# Surrogate-model predictions for possibly hypothetical materials

We ran ML-r²SCAN with spin–orbit coupling on Nb2Rh2InBi [I-42d] and found that its conduction-band spin-splitting coefficient α is 0.0964 eV Å.
We ran ML-r2SCAN meta-GGA on Ca2PtP2 [I4/mmm] and found that its total density of states (TDOS) at EF is 0.281 per eV per atom.
We ran ML-r2SCAN meta-GGA on CrCoAu₂ [I4̄m2] and found that its unscreened Drude plasma frequency ħω_p is 4.25 eV.
When CaNbGa₄S [P4/nmm] is calculated with ML-r²SCAN+rVV10, the atomization energy per atom is 4.16 eV/atom.
When SbBO₃ [C2/c] is calculated with ML-r²SCAN+rVV10, the predicted smallest direct gap is 3.93 eV.
When Hf3Te2 [I4/mmm] is calculated with ML-r2SCAN meta-GGA, the atomization energy per atom is 5.53 eV/atom.
We ran ML-r²SCAN+rVV10 on InSb₂Se₃ [P1̄] and found that its universal anisotropy is 3.8.
We ran ML-r²SCAN+rVV10 on C₄H₄BrCuO₄SbS [P2₁/c] and found that its largest magnetic moment from the spin density integrated over an atomic sphere is 0.60 Bohr magnetons.
When HgGeTeB2 [C2/m] is calculated with ML-r²SCAN+rVV10 shifted to the HSE06 gap, the n(0) is 3.72.
We ran ML-r2SCAN meta-GGA on SrAu6Al [P4/mmm] and found that its total density of states (TDOS) at EF is 0.349 per eV per atom.
When Cu₄ZnAl [C2/m] is calculated with ML-r2SCAN meta-GGA, the θD is 331 K.
We ran ML-r²SCAN+rVV10 on ZnIn2SnP4 [P3] and found that its C11 is 120 GPa.
When MnGaSe₃ [Pnma] is calculated with ML-r²SCAN+rVV10, the optical dielectric constant (imaginary part, 633 nm) is 3.7.
When Hf₆Mg₁₅Cr₉Si₁₀Ge₅ [Pbam] is calculated with ML-r2SCAN meta-GGA, the interband ε2 at 3 eV is 17.0.
We ran ML-r²SCAN shifted to the HSE06 gap on LaMgO2F [P4mm] and found that its long-wavelength birefringence is 0.053.
We ran ML-r²SCAN+U shifted to the HSE06 gap on Ni₂Te₃O₈ [C2/c] and found that its direct-transition absorption onset at α = 10 × 10⁴ cm⁻¹ is 4.71 eV.